Surrogate-model predictions

With ML-predicted HSE06, we obtain for Mg on Al's site next to interstitial F in θ-Al2O3 in C2/m a reaction energy gain for Mg_Al(-1) + F_i(+1) → Mg_Al–F_i(0) of 1.15 eV.